Surrogate-model predictions

hexagonal La2O3 [P-3m1], Y on La's site next to interstitial Fe; ML-estimated HSE06; energy released by the reaction Y_La(0) + Fe_i(+3) → Y_La–Fe_i(+3) 0.31 eV
bulk 2H-MoS2, O_S-Cr_i complex; estimated HSE06; binding energy of the 0 complex 0.2 eV
polar orthorhombic HfO2, N on O's site next to a vacancy of O; ML-predicted HSE06; binding energy of the +7 complex -0.8 eV
CuAu-I ordered InGaAs2 [P-4m2], complex of S substituting for As and Sc occupying one Ga site at nearest-neighbour separation, an ordered alloy; estimated HSE06; stabilization energy of the pair in S_As(+1) + Sc_Ga(0) → S_As–Sc_Ga(+1) 0.24 eV
antiferrodistortive SrTiO3, nearest-neighbor pair of a vacancy on the Sr site and Be substituting for Sr; ML-predicted HSE06; binding energy (Fermi level at mid-gap) 0.08 eV
zinc-blende SiC, boron atom occupying a silicon site paired with a sulfur atom occupying a carbon site; estimated HSE06; binding energy of the pair in charge state +1 2.1 eV
zinc-blende GaAs [F-43m], Ca_Ga-Cu_Ga pair; estimated HSE06; defect-pair binding energy for Ca_Ga(-1) + Cu_Ga(-1) → Ca_Ga–Cu_Ga(-2) -0.11 eV
bixbyite In2O3, Re on In's site next to interstitial F; ML-HSE06; binding energy for E_F pinned at mid-gap 1.09 eV